According to ML-r2SCAN+rVV10, Rb2Pt3CeSe6 (Fmmm) has an estimated band gap with spin-orbit coupling of 0.41 eV. At the ML-r2SCAN+U level, RbTl2VCl6 (R-3) shows an estimated band gap with spin-orbit coupling of 1.55 eV. At the ML-HSE06 level, RbAlTiO4 (Pna21) shows an estimated band gap with spin-orbit coupling of 6.15 eV. According to ML-r²SCAN, Ti4IrBi2 (I4/mcm) has an estimated band gap with spin-orbit coupling of 0.00 eV. At the ML-HSE06+D3 level, La8PtSe4S3 (R-3m) shows an estimated band gap with spin-orbit coupling of 0.00 eV. According to ML-HSE06, C12H19CuN5O2S (P-1) has an estimated band gap with spin-orbit coupling of 3.11 eV. According to ML-GW (G₀W₀@r2SCAN), Ca6Sn2W3O9F18 (Cm) has an estimated band gap with spin-orbit coupling of 4.58 eV. According to ML-HSE06, Sc12Sn5Se28 (P1) has an estimated band gap with spin-orbit coupling of 1.35 eV. At the ML-HSE06 level, CsTlZnCl4 (C2/c) shows an estimated band gap with spin-orbit coupling of 4.87 eV. At the ML-r2SCAN+U level, NASICON-type CdZr4(PO4)6 shows an estimated band gap with spin-orbit coupling of 4.99 eV. According to ML-r²SCAN, Ga5PtAu6 (Immm) has an estimated band gap with spin-orbit coupling of 0.00 eV. According to ML-r²SCAN, MnCo3Se4 (Cm) has an estimated band gap with spin-orbit coupling of 0.42 eV. At the ML-r2SCAN+rVV10 level, SrCuBiS3 (Cmcm) shows an estimated band gap with spin-orbit coupling of 0.60 eV. At the ML-HSE06 level, Ni3VSb2(PO4)6 (R3) shows an estimated band gap with spin-orbit coupling of 1.28 eV. According to ML-HSE06, C14H10ClP (P21) has an estimated band gap with spin-orbit coupling of 3.75 eV. At the ML-HSE06 level, Cs3K3Sn2O3I4 (P-3m1) shows an estimated band gap with spin-orbit coupling of 3.23 eV.